Task: estimate the ML-r²SCAN+U result for the MnNBr₃(100) surface (C2/m, monoclinic).
Answer: specific surface energy 0.05 J/m^2

Task: estimate the ML-r2SCAN result for the (001) facet of In₄V₃ intermetallic (Fmmm, orthorhombic).
Answer: specific surface energy 0.66 J/m^2